Properties predicted by machine learning for possibly hypothetical materials (not first-principles results)

C12H17N3O2 in P-1 by ML-evGW0 → predicted bandgap energy 5.96 eV
CsCaCrF6 in Imma by ML-r2SCAN+U → effective mass of holes 17.3 mₑ
amorphous Si95C5 oxynitride with 17% N by ML-r2SCAN with HSE06's shift (remark: a learned potential made the glass; this method failed a lab check) → predicted Eg (Tauc) 5.75 eV
Y5Br3 in P63/mcm by ML-HSE06 → predicted bandgap energy 0.00 eV
InLaO3 in R-3 by ML-HSE06 → electronic part of the relative permittivity (εel) 4.03
amorphous Al/Ti-doped HfO2 (7 cation % Al and 6 cation % Ti) by ML-r2SCAN+rVV10 (remark: a learned potential made the glass) → density ρ 8.89 g/cm^3
Sr4SbBr5 in Immm by ML-r2SCAN+rVV10 → K0 23.5 GPa
monolayer Sb2Te3 on MoSi2(110) by ML-r2SCAN+rVV10 → unrelaxed work of separation W_sep 1.23 J m⁻²
SnYCa2CsS6 in P6_3/mmc by ML-HSE06 → electronic part of the relative permittivity (εel) 4.50
Ca3In/a-HfO2 stack by ML-r2SCAN (remark: a learned potential made the glass; this method failed a lab check) → effective work function (EWF) 3.22 eV
GaCrSiO5 in Pnma by ML-HSE06, on the structure from r2SCAN → electronic part of the relative permittivity (εel) 3.31
Ga3Zn2AlSe8 in I-4 by ML-r2SCAN → r2SCAN-BTE orientationally averaged lattice thermal conductivity at room temperature in the isotopically pure limit 7.7 W/(m·K)
AgRbCsP in Cmcm, at a temperature of 300 K by ML-r2SCAN+rVV10 → lattice contribution to thermal conductivity in the isotopically pure limit 0.91 W/(m·K)
Mo2HfO8 in C2/c, Cl-for-O substitution, in the growth regime where the defect forms most readily by ML-r2SCAN with HSE06 band edges (remark: further charges may be stable) → defect formation energy E^f for a mid-gap Fermi level 0.67 eV
Cd6Be11GeSe6S12 in P1 by ML-HSEsol → formation energy -0.88 eV atom⁻¹
VLi3Te3S in R3m by ML-r2SCAN and r2SCAN+rVV10 → electronic part of the relative permittivity (εel) 5.36
In0.3125Ga0.6875As/MgSe0.6875Te0.3125 on In0.25Al0.75As(001) by ML-HSE06 + SOC (remark: this method failed a lab check) → VBO (In0.3125Ga0.6875As − MgSe0.6875Te0.3125) 0.93 eV
Na(110) on NaCl(110) (rock salt structure) by ML-r2SCAN+rVV10 (remark: this method failed a lab check) → ideal work of separation 0.30 J m⁻²
Cu3Ti2 in I4/mmm, (001) surface by ML-r2SCAN → E_surf 2.18 J m⁻²
film of indium phosphide (110) on barium germanate (001) by ML-r2SCAN+rVV10 (remark: this method failed a lab check) → ideal work of separation 0.58 J m⁻²
P7H7ClN2 in P-1 by ML-r2SCAN+rVV10 → CBM effective mass 2.35 mₑ
lanthanum scandate/PbGe0.5Hf0.5O3 interface on SrTiO3(001) by an ML model of a dielectric-dependent hybrid + SOC (remark: this method failed a lab check) → VBO (LaScO3 − PbHf0.5Ge0.5O3) -0.73 eV
AuRhBa2 in Amm2, (010) surface by ML-r2SCAN → E_surf 0.43 J m⁻²
SnAg4Ba5 in P4/mmm by ML-r2SCAN → predicted bandgap energy 0.00 eV
tantalum(110)/cadmium fluoride (110) by ML-r2SCAN+rVV10 with HSE06 band edges → n-type Schottky barrier height -0.02 eV
a-La40.7Si4O27.6N27.6 by ML-r2SCAN (remark: a learned potential made the glass) → DC dielectric constant 28.6
C2H8Cl2TiN4O2 in Iba2 by ML-r2SCAN+rVV10 (remark: without LO-TO splitting) → highest phonon wavenumber at q = 0 (without LO–TO splitting) 3775 cm⁻¹
ThSc8Si2S9 in C2/m by ML-HSE06 → predicted bandgap energy 0.00 eV
W3Y2O12 in Pbcn by ML-r2SCAN → K0 29.9 GPa
AlZnTe2 in P2/m, (001) surface by ML-r2SCAN+rVV10 → IP 5.29 eV
ScNiZn4 in F-43m by ML-r2SCAN → predicted bandgap energy 0.00 eV
FeY2O4 in Pn-3, (Fe_Y + Y_Fe) defect complex, charge: 0 by ML-r2SCAN → site-exchange energy for two neighboring atoms 1.76 eV